# Machine-learning estimates for known or invented materials

Formula; Space group; Theory; Remark; Result
non-crystalline Si₀.₆₂Sc₀.₃₈O₁.₈₁; -; ML-r²SCAN; a learned potential made the glass; energy of formation per atom -3.17 eV per atom
Fd-3m Bi2Sn2O7(110) on P42/mnm TiO2(110); -; ML-r2SCAN+rVV10 with HSE06 band edges; -; valence-band offset (Bi₂Sn₂O₇ minus TiO₂) 0.13 eV
Fe₆Pd; Cmmm; ML-r²SCAN; -; predicted bandgap energy 0.00 eV
Hf₀.₇P₀.₃O₂.₁₅/1L-MoS₂ gate stack; -; ML-r2SCAN with hybrid band edges; "a learned potential made the glass; this method failed a lab check"; electron injection barrier 2.47 eV
Cu2Fe5; P-1; ML-r²SCAN; -; bulk modulus 165 GPa
IrPt₄Zn₅(111) surface; P4/mmm; ML-r²SCAN; -; E_vac − EF 4.90 eV
Pnnm RuP2(101) on R-3m CdCN2(01-12), fit 2; -; ML-r2SCAN+rVV10 with HSE06 band edges; -; valence-band offset (RuP₂ minus CdCN₂) 1.15 eV
Mn₂N₅Ti₃(101̄1) surface; R3̄; ML-r²SCAN; -; surface energy per unit area 1.65 J/m2
Cs6NaSrAs3; P21; ML-r²SCAN; -; bulk modulus 12.4 GPa
BaS₁₆Sb₄Zn₂; Pmn2₁; ML-r2SCAN and PBEsol+U; -; low-frequency dielectric constant 16.0
Y2Sc4Mo3N12; Pnn2; ML-r²SCAN; -; electronic dielectric constant 8.2
1L-GaTe/Ni(111) interface; -; ML-r2SCAN+rVV10 with HSE06 band edges; this method failed a lab check; Ec − EF at the interface 0.70 eV
V3Ir on SiGe(110); -; ML-r²SCAN; -; interfacial energy 0.90 J/m2
Hf₆PdPt₂S₁₈; R3; ML-r2SCAN+rVV10; without LO-TO splitting; highest optical phonon frequency at Γ 378 cm⁻¹
non-crystalline Zn₀.₃₈Si₀.₂₆Ge₀.₂₃Sn₀.₁₃O₁.₆₂; -; ML-r2SCAN+rVV10; a learned potential made the glass; elastic modulus (E) 80 GPa
Nb3Au on CdTe(001); -; ML-r2SCAN with HSE06 band edges; this method failed a lab check; Ec − EF at the interface 0.50 eV